Rough figures, taken from calculations and perturbed at random.

We consider the Hg$_{x}$Mg$_{1-x}$Se (x = 0.625)–ZnTe heterointerface (substrate: Hg$_{0.625}$Mg$_{0.375}$Se(110)), for which the approximate HSE06+SOC CBO (ZnTe − Hg$_{0.625}$Mg$_{0.375}$Se) is about 1.9 eV.
Using approximate hybrid DFT (HSE06), we find that the E$_{bind}$ (neutral defects, energy released on pairing) for La on Hf's site next to interstitial H in HfZrO4 (Pc, an ordered alloy) is about 4.77 eV.
We report the approximate r2SCAN with HSE06 band edges Schottky barrier height for holes for Cu3Se2 on β-Ga2O3(001) (remark: this method failed its lab check) as 2.93 eV.
This section concerns BiOI/GaGeTe bilayer, whose CBO (BiOI − GaGeTe) in approximate r2SCAN+rVV10 with HSE06 band edges is -0.84 eV.
The table lists the approximate hybrid DFT (HSE06) E$_{bind}$ ((V$_{C}$-V$_{Si}$)$^{•}$ formed from V$_{C}^{••}$ + V$_{Si}$′, energy released on pairing) for a defect pair of a vacancy on the C sublattice and a vacancy on the Si sublattice in β-SiC (remark: v_Si can rearrange into a lower defect) as about 3.3 eV.
This section concerns interstitial C (C$_{i}$) diffusion in rhombohedral YOF (R$\bar{3}$m, #166, -2 charge state) (remark: At the highest saddle the closed shell isn't the lowest electronic state), whose three-dimensional diffusion barrier (upper limit) in approximate DFT (r2SCAN) is 2.69 eV.
Based on approximate DFT (r2SCAN), the solute-vacancy binding energy (positive = attractive) for migration of the Sn$_{Pt}$–V$_{Pt}$ pair in Pt is estimated at 0.3 eV.
